Estimates for ideal, clean interfaces

Calculations on I4/mcm V5Si3(110) on P63/mmc Re(10-10) with estimated r2SCAN+rVV10 yield a work of separation W_sep of 5.5 J/m2.
Calculations on Pm-3n Mo3Ga(100) on R-3m PtCoO2(11-20) with estimated r2SCAN+rVV10 yield a work of separation W_sep of 3.32 J/m2.
With estimated r2SCAN+rVV10, we obtain for the ZrO2(111) (baddeleyite structure)–Zn(0001) interface (remark: this method failed a lab check: a work of adhesion's change between two substrates) a work of separation W_sep of 0.75 J/m2.
Calculations on cubic ZnSe2(100) on cubic FeSi(100) with estimated r2SCAN+rVV10 yield a work of separation W_sep of 1.95 J/m2.